Estimates, from a fitted model

For each compound: ML-estimated band gap [eV]; ML-estimated Debye temperature [K]; ML-estimated bulk modulus [GPa]; ML-estimated thermal conductivity κ [W/(m K)]; ML-estimated temperature of fusion [K]
InScPbO5: 2.67, 397, 160, 4.73, 1806
Sr8.007Si0.03Ge2.013Bi7.949Se24: 0.71, 191, 41, 0.460, 1206
Cu₂.₉₁Ca₀.₀₉NO₀.₃₉₆: 1.60, 281, 110, 3.05, 1266
TlBiTeS: 0.18, 157, 36, 0.64, 932
Ge0.51Sn0.49S: 1.37, 240, 39, 1.09, 920
Rb₂ZrI₄Br₁.₂Cl₀.₈: 2.24, 120, 12, 0.438, 908
AlAs0.2Sb0.8: 1.58, 307, 60, 16.6, 1352
TiTm₂O₅: 3.87, 435, 140, 3.76, 2315
Mg₀.₈Cd₃.₂GeS₆Co₀.₀₀₅: 2.80, 243, 49, 1.37, 1283
PdCd₂Tl₂Br₈: 2.19, 121, 18, 0.434, 616
Zn₀.₉₇Hg₀.₀₃AgPS₄: 2.71, 267, 43, 1.00, 1006
NdLiTe₂: 1.63, 199, 33, 1.37, 1540
ordered Bi₂Te₁.₇₅Se₁.₂₅: 0.24, 169, 40, 1.07, 899
Sc2O2.4Se0.6: 3.02, 537, 150, 6.2, 2257
Sn₂SbS₁.₄₆Se₀.₅₄I₃: 1.55, 146, 21, 0.462, 677
LiCd₀.₇Zn₀.₃Sb: 0.76, 253, 43, 2.28, 961